Machine-learning estimates for possibly hypothetical materials (not simulated directly)

With ML-r2SCAN+U, we obtain for AlMn<sub>2</sub>Na<sub>5</sub>F<sub>12</sub> in P-1 a Young's modulus E of 71 GPa.